Calculated results with some random noise added

When the 1NN complex of an extra Li atom between lattice sites with a single La atom replacing Hf in monoclinic HfO2 is calculated with approximate HSE06 (remark: some electrons of La_Hf–Li_i(-1) may be the host's own), the complex binding energy, La_Hf(-1) + Li_i(0) → La_Hf–Li_i(-1) is -0.06 eV.